According to ML-r2SCAN, a dilute Sr solute in Ti (P63/mmc) has a solution enthalpy referenced to the pure solute element of 3.34 eV. At the ML-r2SCAN level, W6MnO12 (R-3) (temperature: 300) shows an average LTC at room temperature excluding isotope scattering, from r2SCAN Boltzmann transport calculations of 7.4 W/mK.